# Values estimated by a neural network for real and hypothetical materials

ordered ScSn$_{1.5}$Si$_{0.5}$ (R3m, No. 160) / ML-r2SCAN meta-GGA / shear modulus 31.9 GPa
KSbClF$_3$ (P$\bar{1}$, No. 2) / ML-r2SCAN+rVV10 / shear modulus 10.8 GPa
ZnRu3Pt11 (P-1) / ML-r2SCAN meta-GGA / free-carrier plasma frequency 3.24 eV
amorphous phosphorus aluminum oxide (P$_{0.97}$Al$_{0.03}$O$_{2.47}$) / ML-r2SCAN+rVV10 (remark: a learned potential made the glass) / modulus of elasticity in tension 55 GPa